{"compound": "Sr₆TaInGa₂Ir", "space_group": "P6̄2m", "method": "ML-DFT-r2SCAN", "width of hyperbolic range [eV]": 0.000}